Surrogate-model predictions for materials that may not exist (not first-principles results).

Compound & Symmetry & System & Theory & Remark & Result \\
\hline
junction between In$_{0.375}$Al$_{0.3125}$Ga$_{0.3125}$P and In$_{x}$Al$_{1-x}$As (x = 0.125) on In$_{0.0625}$Ga$_{0.9375}$As(001) & - & - & ML-HSE06 with spin–orbit coupling & this method failed a lab check & conduction band offset (In$_{0.125}$Al$_{0.875}$As relative to In$_{0.375}$Al$_{0.3125}$Ga$_{0.3125}$P) 0.0 eV \\
PdSi on GaAs(110) & - & - & ML-DFT-r2SCAN & - & γ$_{int}$ 0.8 J/m^2 \\
monoclinic Be$_{2}$Ge$_{2}$As$_{3}$Sb & C2 & missing As atom & ML-r2SCAN with HSE06 band edges & further charges may be stable & trap level E$_{t}$ − E$_{v}$ (0/+) 0.2 eV \\
Na2SmYW4O16 & Pm & - & ML-DFT-r2SCAN & - & total (electronic + ionic) dielectric constant 16 \\
orthorhombic Y$_{3}$SeTe$_{2}$ & Immm & (0 1 1) slab & ML-r2SCAN+rVV10 & - & WF 3.3 eV \\
cubic ScPtSb & F-43m & Ag-for-Sb substitution, in the growth regime where the defect forms most readily & ML-r2SCAN with HSE06 band edges & further charges may be stable & energy of defect formation with the Fermi level at the gap centre 1.7 eV \\
Ag5CrSe4 & C2/m & - & ML-DFT-r2SCAN & - & bare plasma frequency ω$_{pl}$ 0.8 eV \\
ML MoSi$_{2}$N$_{4}$/IrO$_{2}$(110) interface & - & - & ML-r2SCAN+rVV10 & - & unrelaxed work of separation W$_{sep}$ 0.5 J/m^2 \\